Properties predicted by machine learning for materials that may not exist (not calculations):

Within ML-DFT-r2SCAN, amorphous Al0.8Hf0.1Si0.1O1.6 (remark: a learned potential made the glass) is found to have a static relative permittivity ε_r of 9.
Within ML-DFT-r2SCAN, amorphous HfO2-Sc2O3-SrO (18.3 mol% Sc2O3 and 13 mol% SrO, balance HfO2) (remark: a learned potential made the glass) is found to have a static relative permittivity ε_r of 19.
Within ML-DFT-r2SCAN, amorphous Hf69Sr24Ti7 oxide (remark: a learned potential made the glass) is found to have a static relative permittivity ε_r of 17.
amorphous Ge0.8Ti0.2O2 was studied in ML-DFT-r2SCAN (remark: a learned potential made the glass), where its static relative permittivity ε_r equals 7.1.
amorphous Ta72Ba23Mo5 oxide was studied in ML-DFT-r2SCAN (remark: a learned potential made the glass), where its static relative permittivity ε_r equals 17.
Within ML-DFT-r2SCAN, amorphous Hf61Si39 oxynitride with 24% N (remark: a learned potential made the glass) is found to have a static relative permittivity ε_r of 14.
Within ML-DFT-r2SCAN, amorphous Si0.54H0.35N0.11 (2.211 g/cc) (remark: a learned potential made the glass) is found to have a static relative permittivity ε_r of 12.
Within ML-DFT-r2SCAN, amorphous Si73Fe20Zr7 oxide (remark: a learned potential made the glass) is found to have a static relative permittivity ε_r of 5.2.
Within ML-DFT-r2SCAN, amorphous Hf36Al24Mo21Si19 oxide (remark: a learned potential made the glass) is found to have a static relative permittivity ε_r of 11.
Within ML-DFT-r2SCAN, amorphous Hf12Sb17Se71 (remark: a learned potential made the glass) is found to have a static relative permittivity ε_r of 20.
amorphous Ta63B26H7O4 at 2.879 g/cm³ was studied in ML-DFT-r2SCAN (remark: a learned potential made the glass), where its static relative permittivity ε_r equals 17.
amorphous Sn78Ti22 oxide was studied in ML-DFT-r2SCAN (remark: a learned potential made the glass), where its static relative permittivity ε_r equals 16.